Crystal & Space group & Case & Method & Remark & Result \\
\hline
Zr6Co5Rh & Cmmm & - & ML-r²SCAN & - & E_form -0.39 eV atom⁻¹ \\
TaN(10-11) [P-6m2] with a fcc Pt(111) overlayer, lattice match 2 & - & - & ML-r2SCAN+rVV10 & this method failed a lab check & work of separation W_sep 5.66 J/m^2 \\
hexagonal La3BeAlS7 & No. 173 & at 300 K & ML-r²SCAN & - & κ_L (isotopically pure) 2.36 W/(m·K) \\
tetragonal Co2PdGe3 & No. 139 & - & ML-r²SCAN & - & K_0 153 GPa \\